This document contains no calculations or measurements, only machine-learned estimates of what each named method would give. Some random noise has been added.

For a system consisting of the Bi(0001)/Pd2Si(10-11) stack with S at 2.3 atoms per nm² between the layers (remark: not checked against measurements), the ML-predicted DFT (r2SCAN) impurity-modified work of separation is 0.4 J/m^2.
For RuAl(110) deposited over 3.4e14 atoms/cm² of C on Mo2C(111) (remark: this method has passed no lab check, and failed one on pairs that react), ML-predicted r2SCAN+rVV10 gives the relaxed separation work as about 3.8 J/m^2.
For reference, the ML-predicted r2SCAN+rVV10 impurity-modified work of separation for Mo(110) deposited over 7.8e14 atoms/cm² of N on TaN-terminated Ta2N(11-21) (remark: this method has passed no lab check, and failed one on pairs that react) is 3.94 J/m^2.
The relaxed separation work that ML-predicted r2SCAN+rVV10 assigns to Nb(110) on LaOCl(001) with O at an areal density of 11.9 nm^-2 where the two meet (remark: this method failed a lab check: a work of adhesion's change between two substrates) is 0.6 J/m^2.
Our ML-predicted DFT (r2SCAN) estimate of the relaxed work of adhesion for a film of Pt(001) on PtCoO2(01-12) with F at 3/4 monolayer coverage at the interface (remark: not checked against measurements) is about 1.5 J/m^2.
Within the ML-predicted r2SCAN+rVV10 approximation, the relaxed work of adhesion for a film of Nb(110) on Nb2O5(111) with O at 4.0 atoms per nm² at the interface (remark: this method failed a lab check: a work of adhesion's change between two substrates) takes the value 1.79 J/m^2.
In ML-predicted DFT (r2SCAN), the work of separation (relaxed, with the impurity staying on whichever surface gives the lower energy) associated with Mg(0001)/Mo2C(111) with F at 2/3 monolayer coverage between film and substrate (remark: not checked against measurements) is 1.64 J/m^2.
This section concerns the Cu(111)/MoO2(-101) boundary decorated with F at an areal density of 12.3 nm^-2 (remark: this method has passed no lab check, and failed one on pairs that react), whose work of separation (relaxed separated slabs minus the joined interface, per unit area, with the impurity on its preferred side) in ML-predicted r2SCAN+rVV10 is 2.1 J/m^2.
We report the ML-predicted DFT (r2SCAN) relaxed work of separation for CaO(001) coated with TiAl(101), with 0.30 ML of F at the boundary (remark: not checked against measurements) as 0.5 J/m^2.
When the interface between W(110) and TaN-terminated Ta2N(10-11) containing S impurities at 1.1e15 cm⁻² (remark: not checked against measurements) is treated with ML-predicted DFT (r2SCAN), the work of separation (relaxed separated slabs minus the joined interface, per unit area, with the impurity on its preferred side) is 1.5 J/m^2.
Method: ML-predicted r2SCAN+rVV10; property: relaxed work of adhesion; structure: a layer of In(101) on a substrate of Ta-terminated TaB2(0001) with S at an areal density of 5.4 nm^-2 sandwiched between them (remark: this method has passed no lab check, and failed one on pairs that react); value: 1.02 J/m^2.
[ML-predicted r2SCAN+rVV10] The relaxed separation energy per unit area for In(101) on ZnO(11-20) with 10.3 atoms of B per square nanometre where the two meet (remark: this method failed a lab check: a work of adhesion's change between two substrates) is 0.8 J/m^2.
The ML-predicted DFT (r2SCAN) prediction for the interfacial work of separation of Zn(0001) on C49-type TiSi2(001) with 1.3e15 Al atoms per square centimetre where the two meet (remark: not checked against measurements) is 1.20 J/m^2.
ML-predicted DFT (r2SCAN) predicts the relaxed adhesion energy (work per area to split the interface, minimized over which surface keeps the impurity) for an interface holding B at a coverage of 1/2 ML between Pb(111) and RuB2(110) (remark: not checked against measurements) to be 1.0 J/m^2.
